# Values estimated by a neural network for real and hypothetical materials

orthorhombic Sc6CoRu5 (Imma, #74) was studied in ML-r²SCAN, where its density of electronic states at ε_F equals 0.61 per eV per atom.
Within ML-r²SCAN, tetragonal Dy2Co3Au (P4mm, #99) is found to have a density of electronic states at ε_F of 0.44 per eV per atom.
Within ML-r²SCAN, La3Ni7Ga4 (C2/m) is found to have an interband contribution to ε_2 at 0.5 eV of 78.
NbNiRuZn (R32) was studied in ML-r²SCAN, where its mean imaginary dielectric constant ε₂ due to interband transitions at wavelengths of 800 to 2500 nm equals 35.
Within ML-r²SCAN, triclinic Ca6Ga4Si3Ni3Ge8Pt6 (P-1, #2) is found to have a reflectivity at 650 nm of 50 %.
tetragonal Ba2Sr8Mg2Al2Ga9 (P4/mmm, #123) was studied in ML-r²SCAN, where its min. plasma freq. equals 1.2 eV.
Within ML-r²SCAN, tetragonal ZnHfNi2Sb2 (I-42d, #122) is found to have a (e_31,f²/ε)_max of 0.3 GPa.
Y3Ho3InGaAg (Cm) was studied in ML-r²SCAN, where its interband contribution to ε_2 at 0.75 eV equals 43.